1. In(101) on KBr(110) (rock salt structure): ML-r²SCAN+rVV10 with HSE06 band edges electron barrier height 2.18 eV
2. glassy La0.51Al0.49O1.5: ML-r²SCAN with HSE06's shift (remark: a learned potential made the glass; this method failed a lab check) estimated Tauc-plot optical bandgap 5.62 eV